cubic Laves phase ZrW2(110) covered by orthorhombic Au2O3(110) by ML-r2SCAN+rVV10 (remark: this method failed a lab check) => work of separation W_sep 6.6 J/m^2
Co0.71W0.17Ta0.12 glass by ML-r2SCAN (remark: a learned potential made the glass) => density 12.7 g cm⁻³
SrBi2O4 (space group C2/c) by ML-r2SCAN => electron effective mass 1.0 mₑ
film of ZrB12 on InAlP2(001) by ML-r2SCAN with HSE06 band edges (remark: this method failed a lab check) => n-type Schottky barrier height 0.9 eV
film of CoSi on In2AsP(110) by ML-r2SCAN => interfacial energy γ 1.7 J/m^2
La6RhIr2N (space group R3) by ML-r2SCAN => intraband plasma energy at the r2SCAN level 1.9 eV
SiO2/HfO2 (amorphous, oxide dipole layer with Ce/Ti = 75/25) by ML-r2SCAN (remark: a learned potential made the glass; this method failed a lab check; the HfO2 is largely crystalline) => threshold voltage shift ΔVth -0.45 V
Pr4Ge3O12 (space group P-1) by ML-r2SCAN (remark: 4f levels left out) => predicted band gap 4.1 eV
Hf0.46Si0.28Ta0.26O2.13 glass by ML-r2SCAN+rVV10 (remark: a learned potential made the glass) => modulus of elasticity 99 GPa
monolayer MoS2 on Sb(01-12) by ML-r2SCAN+rVV10 => work of adhesion W_adh for rigid separation 0.4 J/m^2
W4HfC5 (10-11) surface (space group P63/mmc, No. 194) by ML-r2SCAN => WF 4.6 eV
Cs2K8Rb7USe7S11 (space group C2/m) by ML-HSE06 with spin-orbit coupling => predicted band gap 1.9 eV
NaSrBAs2O8 (space group Cc) by ML-HSE06 => predicted band gap 6.0 eV
SrHfO3/KTaO3 heterojunction, pseudomorphic on Ca0.5Pb0.5Zr0.5Hf0.5O3(001) by an ML model of a dielectric-dependent hybrid + SOC (remark: this method failed a lab check) => conduction band lineup (second layer measured from the first layer) -2.4 eV
Rh(001) on PtCoO2(11−20) (delafossite structure) by ML-r2SCAN+rVV10 (remark: this method failed a lab check) => work of separation W_sep 3.0 J/m^2
rock salt-type TaC(001) with a Ni(001) overlayer by ML-r2SCAN+rVV10 (remark: this method failed a lab check) => work of separation W_sep 3.6 J/m^2